Ce4Cu3CaO12 (#1), 300 K / ML-r2SCAN+U / anharmonic phonon line width in % of frequency (heat-capacity-weighted average): 3.87
Rb6Sr3Fe3As5F15 (P-1), at 300 K / ML-r²SCAN / anharmonic phonon line width in % of frequency (heat-capacity-weighted average): 5.80
CuFe2ScSe4 (I-42m), at 300 K / ML-r²SCAN / anharmonic phonon line width in % of frequency (heat-capacity-weighted average): 2.25
Zn3SeS2 (Cc), at 300 K / ML-r²SCAN / anharmonic phonon line width in % of frequency (heat-capacity-weighted average): 1.21
ScKSiS4 (#4), 300 K / ML-r²SCAN / anharmonic phonon line width in % of frequency (heat-capacity-weighted average): 2.83
IrYSr3O6 (#167), 300 K / ML-r²SCAN / anharmonic phonon line width in % of frequency (heat-capacity-weighted average): 1.69
Al2V2O7 (C2/c), at 300 K / ML-r2SCAN+U / anharmonic phonon line width in % of frequency (heat-capacity-weighted average): 2.84
SrCuCO3F2 (#57), 300 K / ML-r²SCAN / anharmonic phonon line width in % of frequency (heat-capacity-weighted average): 4.40
LiLaSnTe3 (#62), 300 K / ML-r2SCAN+rVV10 / anharmonic phonon line width in % of frequency (heat-capacity-weighted average): 4.65
SnAgLa3S7 (#173), 300 K / ML-r2SCAN+rVV10 / anharmonic phonon line width in % of frequency (heat-capacity-weighted average): 1.98
NaFeF5 (C2/c), at 300 K / ML-r2SCAN+U / anharmonic phonon line width in % of frequency (heat-capacity-weighted average): 7.74
Ga2CaGe2O8 (#14), 300 K / ML-r²SCAN / anharmonic phonon line width in % of frequency (heat-capacity-weighted average): 2.14
CsNaScAsS4 (P63/mmc), at 300 K / ML-r2SCAN+rVV10 / anharmonic phonon line width in % of frequency (heat-capacity-weighted average): 3.42
CrAlY2O6 (#12), 300 K / ML-r2SCAN+U / anharmonic phonon line width in % of frequency (heat-capacity-weighted average): 1.95
Ag2CuGaNaHS8 (#1), 300 K / ML-r²SCAN / anharmonic phonon line width in % of frequency (heat-capacity-weighted average): 7.04
InScAg2S4 (#82), 300 K / ML-r2SCAN+rVV10 / anharmonic phonon line width in % of frequency (heat-capacity-weighted average): 5.22